Estimated by a model fitted to DFT

surrogate DFT-HSE06 gives the (Ga_i–Cu_Ga) defect complex in GaN a binding energy for (Cu_Ga-Ga_i) (q = +2) formed from Cu_Ga (q = -1) + Ga_i (q = +3) (positive = bound) of 3.41 eV. ML-estimated DFT-HSE06 predicts that the (Y_Al–P_O) defect complex in theta-Al2O3 has a binding energy for (P_O-Y_Al) (q = +4) formed from P_O (q = +4) + Y_Al (q = 0) (positive = bound) of 1.02 eV. surrogate DFT-HSE06 predicts that S on O's site next to Sn on Zn's site in wurtzite ZnO in P63mc has a binding energy for (S_O-Sn_Zn) (q = 0) formed from S_O (q = 0) + Sn_Zn (q = +1) + e⁻ (positive = bound) of -0.01 eV. ML-predicted DFT-HSE06 gives Nb on In's site next to O on In's site in bixbyite In2O3 in Ia-3 a binding energy for (Nb_In-O_In) (q = +3) formed from Nb_In (q = +2) + O_In (q = +1) (positive = bound) of 0.25 eV. ML-DFT-HSE06 gives the (Li_i–C_O) defect complex in ferroelectric orthorhombic HfO2 a binding energy for EF at the CBM (positive = bound) of 0.2 eV. ML-predicted DFT-HSE06 gives the (Mg_Ga–F_O) defect complex in GaInO4Zn in P2/m (ordered alloy structure) a binding energy for (F_O-Mg_Ga) (q = +1) formed from F_O (q = +1) + Mg_Ga (q = 0) (positive = bound) of 0.34 eV. surrogate DFT-HSE06 gives the (Pd_Si–Cu_Si) defect complex in Si a binding energy for (Cu_Si-Pd_Si) (q = -1) formed from Cu_Si (q = -1) + Pd_Si (q = 0) (positive = bound) of 1.68 eV. ML-DFT-HSE06 predicts that the (Li_i–Nb_Zr) defect complex in m-O2Zr has a binding energy for (Nb_Zr-Li_i) (q = 0) formed from Nb_Zr (q = -1) + Li_i (q = +1) (positive = bound) of 0.48 eV.